At the ML-r2SCAN+rVV10 shifted to the HSE06 gap level, O12WY6 [P1] shows an optical absorption edge at 10 μm⁻¹ (direct transitions only) of 4.96 eV.

At the ML-r2SCAN shifted to the HSE06 gap level, Ca2K6O13Te2 [Pmc21] shows an optical absorption edge at 10 μm⁻¹ (direct transitions only) of 5.82 eV.

At the ML-r2SCAN+U shifted to the HSE06 gap level, Ga2O7SrTb2 [P42/mnm] shows an optical absorption edge at 10 μm⁻¹ (direct transitions only) of 6.25 eV.

At the ML-r2SCAN shifted to the HSE06 gap level, Gd2GeO7Sn [P-1] shows an optical absorption edge at 10 μm⁻¹ (direct transitions only) of 5.79 eV.